Throughout this document, values are a machine-learned model's estimates of what the named functional would produce, not calculations or measurements. Some random noise has been added.

The surrogate r2SCAN functional places the film-substrate work of separation (including relaxation, with the impurity remaining on the surface where it is more stable) for Au(001) deposited over O at 3.8 atoms per nm² on NaCl(110) (rock salt structure) (remark: not checked against measurements) at 0.19 J/m2.
What does surrogate HSE06 give for the binding energy (drop in energy from two distant neutral defects to one neutral pair) of P occupying one N site with Mn at an interstitial site as its nearest neighbour in wurtzite GaN? 1.4 eV.
With the surrogate HSE06 functional, the binding energy (neutral pair relative to its separate neutral parts, positive if bound) for an extra Sc atom between lattice sites with a single Be atom replacing Ga as its nearest neighbour in In0.5Ga0.5As, with In and Ga in alternate (001) planes (the real alloy is mostly random) works out to about 1.61 eV.
According to surrogate r2SCAN, the relaxed separation work (lower of the values for leaving the impurity on the film or on the substrate) for the interface between Ru(0001) and SrF2(110) (fluorite structure) containing 11.7 N atoms per square nanometre (remark: not checked against measurements) equals 0.1 J/m2.
Note on the GdSi2 (ThSi2 type)/Si(001) heterointerface hosting the Be-on-Si substitution (remark: an idealized interface): segregation energy (negative when the best interface site is more stable than a site inside the semiconductor) with surrogate r2SCAN is -1.8 eV.
We report the surrogate HSE06 total binding energy for a complex of one vacancy and one S and three Be on adjoining lattice sites in Ge (Fd-3m) (remark: all defects neutral) as about 3.8 eV.
This section concerns a complex of the V_Hf defect and substitutional Cu on the Si site at nearest-neighbour separation in hafnon, HfSiO4 (remark: all defects neutral), whose binding energy in surrogate HSE06 is about 1.2 eV.
In the surrogate r2SCAN description of an extra F atom between lattice sites in the interfacial region of Nb/Ge(001) (remark: an idealized interface), the interfacial segregation energy (energy at the preferred interface site, taking the semiconductor interior as zero) is -1.0 eV.
We consider one C atom in place of a host Ga atom adjacent to a single O interstitial in Ga2O3, for which the surrogate HSE06 pair binding energy (energy of the isolated neutral defects minus that of the neutral pair) is 2.3 eV.
According to surrogate HSE06, the binding energy (energy released when two neutral defects form a neutral pair) for Be at a site normally held by W and substitutional Sb on the S site side by side in WS2 (P63/mmc) equals about 1.3 eV.
Question: For La at a site normally held by Mo paired with Bi substituting for S at nearest-neighbour distance in monolayer MoS2 (remark: all defects neutral), what is the pair binding energy in surrogate HSE06? Answer: 0.6 eV.
In the case of La2SiO5(100) (X1 oxyorthosilicate structure) coated with Cu(111), with H at 3/4 monolayer coverage at the boundary (remark: not checked against measurements), the interfacial work of separation (both surfaces relaxed, impurity retained by the one that binds it more strongly) from surrogate r2SCAN is about 0.5 J/m2.
